Estimates from a network trained on simulations for materials that may not exist (not simulated directly)

Crystal & Symmetry & Theory & Electronic dielectric constant \\
\hline
orthorhombic PbO & Pca2$_{1}$, No. 29 & ML-HSE06 & 5.97 \\